Surrogate-model predictions

Crystal, Functional, Remark, Work of separation (WoS) [J m⁻²]
Sn(101) [I4_1/amd] deposited on SrCaSi(101) [Pnma], surrogate r²SCAN+rVV10, this method failed a lab check: work of separation, 1.55
P213 PdGa(110) on Pm-3m YPd3(111), surrogate r²SCAN+rVV10, -, 2.93